These calculated values have been blurred a little, so none is exact.

Approximate r²SCAN | Ni interstitial migration in θ-Al₂O₃ (q = 0) | E_m in the (2 0 1̄) plane (upper bound) | about 2.02 eV
As for a SnS₂/WSe₂ heterobilayer, the conduction band step from WSe₂ to SnS₂ with approximate r²SCAN+rVV10 with HSE06 band edges comes out at about -1.31 eV.
We report the approximate HSE donor level (+1/0) above E_v for a complex of a F dopant on an O site and a Ti dopant on a Hf site in o-HfO₂ (Pca2₁) as about 3.5 eV.
Turning to Al on Si's site next to interstitial Cu in alpha-quartz SiO2 (P3221), the approximate HSE pair binding energy for neutral pair from neutral constituents (positive if bound) amounts to about 6.54 eV.
The table lists the approximate r²SCAN lowest obtained energy ΔE_min at 3.11 Å defect spacing and charge -1, measured from the closest-pair configuration for a complex of a C dopant on a N site and a Ti dopant on a Si site in beta-Si₃N₄ as about -0.41 eV.
For reference, the approximate HSE metastable acceptor level (0/-1) below E_c for a complex of a Be dopant on an Al site and the Al vacancy in zinc blende AlAs (remark: the host may rearrange around Be_Al–v_Al(0); Be_Al–v_Al can rearrange into a lower defect) is about 0.65 eV.
Approximate HSE puts the pair binding energy for neutral pair from neutral constituents (positive if bound) for a complex of a Sc dopant on a Ga site and a N self-interstitial in hexagonal GaN at 0.52 eV.
With approximate r²SCAN, the segregation energy from bulk GaN for As_N at the Al₀.₂₅Ga₀.₇₅N/GaN(0001) interface (0.71×10¹⁴ atoms/cm²) is 0.02 eV.
The approximate r²SCAN number for the solute–vacancy pair binding energy (negative = repulsive) of vacancy-assisted diffusion of substitutional Cr on Ru sites in hcp Ru is about 0.0 eV.
In the case of a complex of a C dopant on an O site and a Sc dopant on a Hf site in monoclinic hafnium zirconium oxide HfZrO₄ (Pc, modeled as an ordered alloy), the pair binding energy for C_O⁺² + Sc_Hf⁻¹ → (C_O-Sc_Hf)⁺¹ (positive if bound) from approximate HSE is 0.6 eV.
The conduction band step from AlInP₂ to Ba₃In₂O₆ for the I4/mmm Ba₃In₂O₆(001)/P4̄m2 AlInP₂(100) [zincblende (110)] interface, according to approximate r²SCAN+rVV10 with HSE06 band edges, is about -0.83 eV.
